{"formula": "CeMg19SnGe12", "sg": "C2/m, #12", "xc": "ML-r²SCAN", "plasma frequency [eV]": 1.26}
{"formula": "NbTeSbPd", "sg": "Pmmm, #47", "xc": "ML-r²SCAN", "plasma frequency [eV]": 3.80}
{"formula": "Sc2Co3P4", "sg": "P-4m2, #115", "xc": "ML-r²SCAN", "plasma frequency [eV]": 3.33}
{"formula": "La3Ga4Au4", "sg": "Immm", "xc": "ML-r²SCAN", "plasma frequency [eV]": 3.63}
{"formula": "Mg8Sc2Ga10Ag8Pd3", "sg": "P-6c2, #188", "xc": "ML-r²SCAN", "plasma frequency [eV]": 4.38}
{"formula": "Y5ScMg6", "sg": "Cmmm, #65", "xc": "ML-r²SCAN", "plasma frequency [eV]": 3.09}
{"formula": "Sb17S27", "sg": "P1, #1", "xc": "ML-r²SCAN", "plasma frequency [eV]": 0.79}
{"formula": "LaIrZn3", "sg": "P4/nmm", "xc": "ML-r²SCAN", "plasma frequency [eV]": 3.60}
{"formula": "Pt2InSn", "sg": "P63/mmc", "xc": "ML-r²SCAN", "plasma energy in r2SCAN [eV]": 6.41}
{"formula": "Ti5CN4", "sg": "Amm2", "xc": "ML-r2SCAN, from the Fermi surface", "mean plasma frequency [eV]": 5.64}
{"formula": "Nb5Al3", "sg": "I4/mcm, #140", "xc": "ML-r²SCAN", "plasma frequency [eV]": 2.68}
{"formula": "Sc6VBi2", "sg": "P-62m, #189", "xc": "ML-r²SCAN", "plasma frequency [eV]": 1.27}
{"formula": "In2Sb6P4AuSe3", "sg": "I-4, #82", "xc": "ML-r2SCAN+rVV10", "plasma frequency [eV]": 1.88}
{"formula": "KCaRu4P4", "sg": "P4/mmm, #123", "xc": "ML-r²SCAN", "plasma frequency [eV]": 3.41}
{"formula": "Ca3Pd4Ge4", "sg": "Immm, #71", "xc": "ML-r²SCAN", "plasma frequency [eV]": 4.12}
{"formula": "Zr3Si3Sn3Pd2", "sg": "Cccm, #66", "xc": "ML-r²SCAN", "plasma frequency [eV]": 3.31}
{"formula": "BaAg4Sn6", "sg": "Amm2", "xc": "ML-r²SCAN", "plasma frequency [eV]": 4.18}
{"formula": "Hf15Mg6Cu8Ru9", "sg": "P3m1", "xc": "ML-r²SCAN", "plasma frequency [eV]": 2.25}
{"formula": "Sr2Sc2GaPd", "sg": "P-6, #174", "xc": "ML-r²SCAN", "plasma frequency [eV]": 2.00}
{"formula": "Cu8Te3S3", "sg": "R-3m, #166", "xc": "ML-r²SCAN", "plasma frequency [eV]": 2.49}
{"formula": "Nb2Cr3Ga", "sg": "C2/m", "xc": "ML-r²SCAN", "plasma frequency [eV]": 2.51}
{"formula": "Ba2AgBi3", "sg": "Pmm2", "xc": "ML-r2SCAN+rVV10", "plasma frequency [eV]": 2.65}
{"formula": "Sr3PtMg3", "sg": "C2/m, #12", "xc": "ML-r²SCAN", "plasma frequency [eV]": 3.03}
{"formula": "CoBa4", "sg": "I4/mmm", "xc": "ML-r²SCAN", "plasma energy in r2SCAN [eV]": 2.06}